Estimated by a model fitted to DFT

surrogate HSE predicts that Nb_Ga–Cu_Ga in gallium mononitride has a binding energy (positive if they attract) (Cu_Ga(-2) + Nb_Ga(+2) → Cu_Ga–Nb_Ga(0)) of 2.09 eV.